Estimated by a model fitted to DFT

Co<sub>2</sub>FeAl(111) deposited on TbMg(111) by ML-estimated r2SCAN+rVV10 -> work of separation 3.27 J/m²
ThGe(100) deposited on TiSi<sub>2</sub>(001) (Cmcm) by ML-estimated r2SCAN+rVV10 -> work of separation 1.9 J/m²
trigonal La<sub>2</sub>O<sub>3</sub>(0001) deposited on RbTmO<sub>2</sub>(10-14) by ML-estimated r2SCAN+rVV10 -> work of separation 0.93 J/m²
Ti<sub>3</sub>Al(0001) deposited on HfH<sub>2</sub>(101) by ML-estimated r2SCAN+rVV10 -> work of separation 3.4 J/m²
BaMoO<sub>4</sub>(001) deposited on cubic SrZrO<sub>3</sub>(110) by ML-estimated r2SCAN+rVV10 -> work of separation 1.03 J/m²
F-43m LuNiSb(110) on I-42d AgGaTe2(110) by ML-estimated r2SCAN+rVV10 -> work of separation 1.74 J/m²
W<sub>2</sub>C(010) deposited on NiS(02-21) by ML-estimated r2SCAN+rVV10 -> work of separation 3.35 J/m²
Al<sub>4</sub>C<sub>3</sub>(0001) deposited on AlGaAs<sub>2</sub>(001) [zincblende (100)] by ML-estimated r2SCAN+rVV10 -> work of separation 0.75 J/m²
cubic C(100) deposited on LaOCl(001) by ML-estimated r2SCAN+rVV10 -> work of separation 0.47 J/m²
WSi<sub>2</sub>(001) deposited on Ti<sub>5</sub>Se<sub>4</sub>(110) by ML-estimated r2SCAN+rVV10 -> work of separation 1.59 J/m²
CsHgF<sub>3</sub>(110) deposited on AlInP<sub>2</sub>(112) [zincblende (110)] by ML-estimated r2SCAN+rVV10 -> work of separation 1.71 J/m²
ZrH<sub>2</sub>(101) deposited on Se(10-10) by ML-estimated r2SCAN+rVV10 (remark: this method failed a lab check: work of separation) -> work of separation 1.65 J/m²
ZrGe(001) deposited on cubic CdSe(110) by ML-estimated r2SCAN+rVV10 (remark: this method failed a lab check: work of separation) -> work of separation 0.97 J/m²
V<sub>2</sub>AlC(0001) deposited on Mo<sub>3</sub>Si(100) by ML-estimated r2SCAN+rVV10 -> work of separation 5.16 J/m²
KLaO<sub>2</sub>(0001) deposited on Ba<sub>3</sub>P<sub>4</sub>(010) by ML-estimated r2SCAN+rVV10 -> work of separation 0.55 J/m²
I4/mmm TiAl3(001) on Fm-3m NaCl(110) by ML-estimated r2SCAN+rVV10 (remark: this method failed a lab check: work of separation) -> work of separation 0.6 J/m²